Machine-learning estimates, not calculations

According to ML-estimated r2SCAN+rVV10, Pm-3m TmAu(100) on Im-3m W(110) has an interfacial work of separation of 3.51 J/m².